1. ordered InAs0.8P0.2 (P21): ML-r2SCAN+rVV10 bulk modulus 62 GPa
2. La2Y3N4 (C2/m): ML-r2SCAN, quasi-harmonic to first order direction-averaged linear expansion coefficient α_L(300 K) computed with the r2SCAN functional 7.8 10⁻⁶/K
3. In2GeF8 (C2/m): ML-r2SCAN+rVV10 (remark: without LO-TO splitting) maximum zone-center phonon frequency (no LO-TO splitting) 545 cm-1
4. As-doped Ta at 400 K: ML-r²SCAN ΔG_seg at grain boundaries -1.41 eV